Learned estimates of DFT results for possibly hypothetical materials:

We ran ML-r2SCAN+rVV10 with HSE06 band edges on GaTe monolayer in contact with TiN(110) (remark: this method failed a lab check) and found that its electron Schottky barrier is 0.44 eV.

We ran ML-r2SCAN+rVV10 with HSE06 band edges on monolayer GeS on Zn(10-10) (remark: this method failed a lab check) and found that its electron Schottky barrier is 0.94 eV.

We ran ML-r2SCAN+rVV10 with HSE06 band edges on monolayer SnSe2 on PdBi2 (remark: this method failed a lab check) and found that its electron Schottky barrier is 0.08 eV.

We ran ML-r2SCAN+rVV10 with HSE06 band edges on monolayer MoS2 on W(111) (remark: this method failed a lab check) and found that its electron Schottky barrier is 0.72 eV.

When PdS<sub>2</sub> monolayer in contact with Bi(01-12) is calculated with ML-r2SCAN+rVV10 with HSE06 band edges (remark: this method failed a lab check), the electron Schottky barrier is 0.46 eV.

When BiOI monolayer in contact with In(101) is calculated with ML-r2SCAN+rVV10 with HSE06 band edges (remark: this method failed a lab check), the electron Schottky barrier is -0.44 eV.

We ran ML-r2SCAN+rVV10 with HSE06 band edges on GaSe monolayer in contact with TaS<sub>2</sub> (remark: this method failed a lab check) and found that its electron Schottky barrier is 2.45 eV.

When GaS monolayer in contact with Pt(111) is calculated with ML-r2SCAN+rVV10 with HSE06 band edges (remark: this method failed a lab check), the electron Schottky barrier is 1.12 eV.

We ran ML-r2SCAN+rVV10 with HSE06 band edges on monolayer HfS2 on Bi(0001) (remark: this method failed a lab check) and found that its electron Schottky barrier is 0.23 eV.

We ran ML-r2SCAN+rVV10 with HSE06 band edges on monolayer WSe2 on RhTe2 (remark: this method failed a lab check) and found that its electron Schottky barrier is 1.26 eV.

When monolayer PdS2 on ZrN(100) is calculated with ML-r2SCAN+rVV10 with HSE06 band edges (remark: this method failed a lab check), the electron Schottky barrier is 0.86 eV.

We ran ML-r2SCAN+rVV10 with HSE06 band edges on GeS monolayer in contact with Ti<sub>2</sub>CCl<sub>2</sub> (remark: this method failed a lab check) and found that its electron Schottky barrier is 1.59 eV.

When GaSe monolayer in contact with NiSi<sub>2</sub>(110) is calculated with ML-r2SCAN+rVV10 with HSE06 band edges (remark: this method failed a lab check), the electron Schottky barrier is 1.31 eV.

We ran ML-r2SCAN+rVV10 with HSE06 band edges on WSi<sub>2</sub>N<sub>4</sub> monolayer in contact with Pb(100) (remark: this method failed a lab check) and found that its electron Schottky barrier is 0.78 eV.

When BiOCl monolayer in contact with Co(0001) is calculated with ML-r2SCAN+rVV10 with HSE06 band edges (remark: this method failed a lab check), the electron Schottky barrier is -0.31 eV.

We ran ML-r2SCAN+rVV10 with HSE06 band edges on BiOCl monolayer in contact with Sn(100) (remark: this method failed a lab check) and found that its electron Schottky barrier is -0.23 eV.